These calculated values have been blurred a little, so none is exact

Q: What does approximate HSE06 give for the Be_Al substitutional defect adjacent to Be substituting for Al in wurtzite AlN (remark: the host may rearrange around Be_Al–Be_Al(+1))?
A: The complex binding energy, Be_Al(0) + Be_Al(0) + h⁺ → Be_Al–Be_Al(+1) is 0.58 eV.

Q: What does approximate HSE06 give for a nearest-neighbor pair of a Zr atom occupying a Hf site and Ta replacing a Hf atom in monoclinic HfO2?
A: The position of the +1/0 level above the VBM is 4.98 eV.

Task: estimate the approximate HSE06 result for a nearest-neighbor pair of S on the O site and a F atom occupying an O site in wurtzite ZnO.
Answer: binding energy (positive if they attract) (F_O(+1) + S_O(0) → F_O–S_O(+1)) -0.38 eV

Task: estimate the approximate HSE06 result for a complex of substitutional Sn on the Si sublattice and a Cu_i interstitial in silicon.
Answer: equilibrium binding energy at the conduction band's bottom 0.05 eV

Task: estimate the approximate HSE06 result for a Si-on-C antisite defect next to a vanadium dopant on a Si site in 4H-SiC (space group #186).
Answer: association energy (Fermi energy at mid-gap, positive = bound) 0.92 eV

Task: estimate the approximate r2SCAN result for the +2 state of interstitial Sn in BN (zinc-blende).
Answer: long-range migration barrier (in all three dimensions) 6.65 eV

Q: What does approximate HSE06 give for Sn on the In sublattice as a nearest neighbour of a single In vacancy in bixbyite In2O3?
A: The binding energy (positive if they attract) (between neutral defects) is 1.15 eV.

Q: What does approximate HSE06 give for the Ga vacancy paired with a single Ca atom replacing Ga at nearest-neighbour distance in beta-Ga2O3 (remark: Ca_Ga–v_Ga(-3) may not be converged; Ca_Ga–v_Ga can rearrange into a lower defect)?
A: The -1/-3 level, VBM-referenced is 2.38 eV.

Task: estimate the approximate HSE06 result for the 1NN complex of the B_C substitutional defect with one Sn atom in place of a host C atom in diamond.
Answer: +1/0 level below the conduction band minimum 4.08 eV

Task: estimate the approximate r2SCAN result for C on interstitial sites, q = 0 in SiO2 (space group P3221) (α-quartz) (remark: The r2SCAN search in 72 sites also met a path whose top is at only about 2.5 eV; The lowest form's or the saddle's largest moves, in the smaller cell and then in HSE06, add up to over 0.8 Å, so HSE06's value is less sure).
Answer: rate-limiting migration barrier (in all three dimensions) 3.64 eV

Q: What does approximate HSE06 give for the Fe_Ga substitutional defect next to the Be_i defect in wurtzite GaN?
A: The complex binding energy for total charge 0 is 2.14 eV.

Task: estimate the approximate r2SCAN result for the Hf interstitial [+2] in Y3Al5O12 (garnet).
Answer: migration barrier (in all three dimensions) 2.19 eV

Q: What does approximate HSE06 give for the beryllium vacancy paired with the oxygen vacancy in wurtzite BeO?
A: The transition level above valence band (+1/0) is 1.28 eV.

Task: estimate the approximate HSE06 result for P substituting for Si paired with the Si vacancy in zinc-blende SiGe (an ordered alloy) (remark: P_Si–v_Si(-3) can rearrange into a lower defect; P_Si–v_Si can rearrange into a lower defect; P_Si(+1) can rearrange into a lower defect).
Answer: energy lowering upon pairing, P_Si(+1) + v_Si(-3) + e⁻ → P_Si–v_Si(-3) 1.22 eV

Task: estimate the approximate HSE06 result for Sr occupying one La site and one Sr atom in place of a host La atom side by side in hexagonal La2O3 (remark: the host may rearrange around Sr_La–Sr_La(+1); a lower state of Sr_La–Sr_La(+1) may be missing; the host may rearrange around Sr_La–Sr_La(0)).
Answer: +1/0 level relative to the VBM -0.03 eV

Task: estimate the approximate HSE06 result for one Cd atom in place of a host In atom paired with Cd occupying one In site at nearest-neighbour distance in zinc-blende InP (space group F-43m) (remark: the host may rearrange around Cd_In–Cd_In(+1)).
Answer: binding energy of the complex formed via Cd_In(-1) + Cd_In(-1) + 3 h⁺ → Cd_In–Cd_In(+1) -0.22 eV

Q: What does approximate HSE06 give for In_Ge bound to a nearest-neighbour Ge vacancy with charge -1 in germanium (remark: At the lowest form or the saddle a carrier is only weakly bound, and spreads over much of the supercell)?
A: The diffusion barrier (in all three dimensions) is 1.25 eV.

Q: What does approximate r2SCAN give for S interstitial in charge state +2 in SrTiO3 (space group I4/mcm) (tetragonal)?
A: The migration enthalpy (in all three dimensions) is 0.79 eV.

Task: estimate the approximate HSE06 result for a complex of C on the As sublattice and C occupying one As site at nearest-neighbour separation in In0.5Ga0.5As, with In and Ga in alternate (001) planes (the real alloy is mostly random).
Answer: binding energy (positive if they attract) (Fermi level at the conduction band's bottom) -0.37 eV

Q: What does approximate HSE06 give for the first-neighbour pair formed by Cl substituting for O and the Sr_Zr substitutional defect in monoclinic ZrO2?
A: The pair binding energy (Cl_O(+1) + Sr_Zr(-2) → Cl_O–Sr_Zr(-1)) is 0.88 eV.

Task: estimate the approximate HSE06 result for one Ga atom in place of a host Al atom directly beside a single Hf atom replacing Al in θ-Al2O3 (space group C2/m).
Answer: complex binding energy, Ga_Al(0) + Hf_Al(-1) → Ga_Al–Hf_Al(-1) 0.97 eV

Q: What does approximate HSE06 give for La on Hf's site next to W on Hf's site in Hf0.5Zr0.5O2 in hafnia's polar orthorhombic form, with Hf and Zr in alternate (001) planes?
A: The energy of the 0/-1 transition above the valence band top is 3.84 eV.

Q: What does approximate HSE06 give for the 1NN complex of Ga substituting for As with one O atom in place of a host As atom in zinc-blende GaAs (remark: at or just beyond a band edge in HSE06)?
A: The ε(+2/+1) referenced to the valence band edge is -0.21 eV.

Q: What does approximate HSE06 give for N in place of one O atom beside substitutional Ca on the La sublattice in rhombohedral perovskite LaAlO3?
A: The binding energy (positive if they attract) (Ca_La(-1) + N_O(-1) → Ca_La–N_O(-2)) is -0.43 eV.

Task: estimate the approximate HSE06 result for a nearest-neighbor pair of a missing In atom and substitutional Si on the Ga sublattice in InGaZnO4 (space group P2/m) (an ordered alloy) (remark: Si_Ga–v_In can rearrange into a lower defect).
Answer: energy lowering upon pairing, Si_Ga(+1) + v_In(-3) → Si_Ga–v_In(-2) 1.32 eV

Q: What does approximate r2SCAN give for C(i) in Mo (bcc)?
A: The migration barrier (in all three dimensions) is 1.15 eV.

Task: estimate the approximate r2SCAN result for He atom at an interstitial site carrying total charge 0 in ZnS (space group F-43m) (zinc-blende).
Answer: migration enthalpy (in all three dimensions) 0.71 eV

Q: What does approximate HSE06 give for the nearest-neighbour configuration of a vacancy on the O sublattice and the P_Si substitutional defect in zircon, ZrSiO4?
A: The binding energy (positive if they attract) (P_Si(+1) + v_O(0) → P_Si–v_O(+1)) is 1.01 eV.

Task: estimate the approximate HSE06 result for C at an O site in rutile SnO2 (remark: C_O(+6) may not be converged; C_O(+4) may not be converged; the host may rearrange around C_O(+4); the host may rearrange around C_O(+6)).
Answer: +6/+4 level, VBM-referenced 0.51 eV

Q: What does approximate HSE06 give for Sb_int in charge state +5 in rhombohedral LiTaO3?
A: The migration energy (within the (0 0 1) plane) is 4.13 eV.

Q: What does approximate HSE06 give for Ca_B bound to a nearest-neighbour B vacancy in charge state -4 in zinc-blende BAs (remark: The guest and the vacancy have formal charges of one sign, so they may repel, and be kept together only by the definition; The r2SCAN search in 216 sites also met a path whose top is at only about 3.2 eV)?
A: The long-range migration barrier (in all three dimensions) is 3.68 eV.

Task: estimate the approximate HSE06 result for the N-on-Se substitution and one H atom in an interstitial position on neighbouring sites in zinc-blende ZnSe.
Answer: binding energy evaluated at mid-gap 2.5 eV